Surrogate-model predictions

trinickel silicide (110) on top of tantalum dioxide (100) was studied in surrogate r2SCAN+rVV10, where its work of separation (WoS) equals 2.15 J/m^2.

Within surrogate r2SCAN+rVV10, PtSn(10-10) on top of lanthanum phosphide (100) (remark: this method failed a lab check: work of separation) is found to have a work of separation (WoS) of 1.4 J/m^2.